Neural-network predictions for materials that may not exist.

orthorhombic NaBF4 [No. 63] | ML-DFT (r2SCAN) (remark: without LO-TO splitting) | highest phonon wavenumber at q = 0 (without LO–TO splitting): 1132 cm-1
ZrMnF6 [Fm-3m] | ML-r2SCAN+U (remark: without LO-TO splitting) | highest phonon wavenumber at q = 0 (without LO–TO splitting): 641 cm-1
trigonal K3BaSbAs2O10 [No. 162] | ML-DFT (r2SCAN) (remark: without LO-TO splitting) | highest phonon wavenumber at q = 0 (without LO–TO splitting): 874 cm-1
Ca4Ni2S2OF6 [Pmn21] | ML-DFT (r2SCAN) (remark: without LO-TO splitting) | highest phonon wavenumber at q = 0 (without LO–TO splitting): 544 cm-1
Y2Al2FeNi [P4/nmm] | ML-DFT (r2SCAN) (remark: without LO-TO splitting) | highest phonon wavenumber at q = 0 (without LO–TO splitting): 320 cm-1
trigonal magnesium zinc selenide (MgZn4Se5) [No. 156] | ML-HSEsol (remark: without LO-TO splitting) | highest phonon wavenumber at q = 0 (without LO–TO splitting): 343 cm-1
rhombohedral NiTi(VO4)2 [No. 146] | ML-r2SCAN+U (remark: without LO-TO splitting) | highest phonon wavenumber at q = 0 (without LO–TO splitting): 967 cm-1
Mg3Be3CrCd6PS15 [Pc] | ML-r2SCAN+rVV10 (remark: without LO-TO splitting) | highest phonon wavenumber at q = 0 (without LO–TO splitting): 565 cm-1
tetragonal lithium neodymium hafnium oxide (LiNdHfO4) [No. 129] | ML-DFT (r2SCAN) (remark: without LO-TO splitting) | highest phonon wavenumber at q = 0 (without LO–TO splitting): 777 cm-1
monoclinic BaAg2SiSeS3 [No. 8] | ML-DFT (r2SCAN) (remark: without LO-TO splitting) | highest phonon wavenumber at q = 0 (without LO–TO splitting): 512 cm-1
orthorhombic intermetallic Zr2Ta3Ti10Al6 [No. 25] | ML-r2SCAN+rVV10 (remark: without LO-TO splitting) | highest phonon wavenumber at q = 0 (without LO–TO splitting): 357 cm-1
triclinic Ba3B4O9 [No. 2] | ML-DFT (r2SCAN) (remark: without LO-TO splitting) | highest phonon wavenumber at q = 0 (without LO–TO splitting): 1469 cm-1
rhombohedral Hf2O(TeO4)3 [No. 167] | ML-DFT (r2SCAN) (remark: without LO-TO splitting) | highest phonon wavenumber at q = 0 (without LO–TO splitting): 946 cm-1
triclinic scandium chromium oxide (Sc2Cr3O12) [No. 2] | ML-DFT (r2SCAN) (remark: without LO-TO splitting) | highest phonon wavenumber at q = 0 (without LO–TO splitting): 1048 cm-1
triclinic Cu2GeMoO6 [No. 2] | ML-DFT (r2SCAN) (remark: without LO-TO splitting) | highest phonon wavenumber at q = 0 (without LO–TO splitting): 831 cm-1
triclinic NbAsS5 [No. 2] | ML-r2SCAN+rVV10 (remark: without LO-TO splitting) | highest phonon wavenumber at q = 0 (without LO–TO splitting): 503 cm-1
orthorhombic magnesium ruthenium boride (Mg2Ru5B4) [No. 55] | ML-DFT (r2SCAN) (remark: without LO-TO splitting) | highest phonon wavenumber at q = 0 (without LO–TO splitting): 695 cm-1
monoclinic bismuth magnesium scandium selenide (BiMgScSe4) [No. 10] | ML-r2SCAN+rVV10 (remark: without LO-TO splitting) | highest phonon wavenumber at q = 0 (without LO–TO splitting): 276 cm-1
orthorhombic CsDySiS4 [No. 19] | ML-r2SCAN+rVV10 (remark: without LO-TO splitting) | highest phonon wavenumber at q = 0 (without LO–TO splitting): 572 cm-1
Ag2S [P213] | ML-DFT (r2SCAN) (remark: without LO-TO splitting) | highest phonon wavenumber at q = 0 (without LO–TO splitting): 287 cm-1
triclinic strontium nickel vanadium oxide (SrNiV2O7) [No. 2] | ML-r2SCAN+U (remark: without LO-TO splitting) | highest phonon wavenumber at q = 0 (without LO–TO splitting): 952 cm-1
FeAcS3 [Pnma] | ML-r2SCAN+U (remark: without LO-TO splitting) | highest phonon wavenumber at q = 0 (without LO–TO splitting): 353 cm-1
Pm2O3 [P-3m1] | ML-DFT (r2SCAN) (remark: without LO-TO splitting) | highest phonon wavenumber at q = 0 (without LO–TO splitting): 472 cm-1
Fr2CsSb [Fm-3m] | ML-r2SCAN+rVV10 (remark: without LO-TO splitting) | highest phonon wavenumber at q = 0 (without LO–TO splitting): 105 cm-1
monoclinic indium tantalum oxide (InTaO4) [No. 15] | ML-DFT (r2SCAN) (remark: without LO-TO splitting) | highest phonon wavenumber at q = 0 (without LO–TO splitting): 825 cm-1
orthorhombic lithium holmium cadmium phosphide (LiHoCdP2) [No. 62] | ML-r2SCAN+rVV10 (remark: without LO-TO splitting) | highest phonon wavenumber at q = 0 (without LO–TO splitting): 407 cm-1
orthorhombic aluminum gallium copper oxide (AlGaCuO4) [No. 74] | ML-DFT (r2SCAN) (remark: without LO-TO splitting) | highest phonon wavenumber at q = 0 (without LO–TO splitting): 727 cm-1
tetragonal Li3Al3Fe4Se9S3 [No. 119] | ML-DFT (r2SCAN) (remark: without LO-TO splitting) | highest phonon wavenumber at q = 0 (without LO–TO splitting): 452 cm-1
monoclinic Y8Sc6P3C2S9 [No. 12] | ML-DFT (r2SCAN) (remark: without LO-TO splitting) | highest phonon wavenumber at q = 0 (without LO–TO splitting): 459 cm-1
CoInAlTe4 [P4122] | ML-r2SCAN+U (remark: without LO-TO splitting) | highest phonon wavenumber at q = 0 (without LO–TO splitting): 289 cm-1
NASICON LiTi2(PO4)3 | ML-DFT (r2SCAN) (remark: without LO-TO splitting) | highest phonon wavenumber at q = 0 (without LO–TO splitting): 1212 cm-1
CaCe2O4 [Pnma] | ML-r2SCAN+U (remark: without LO-TO splitting) | highest phonon wavenumber at q = 0 (without LO–TO splitting): 561 cm-1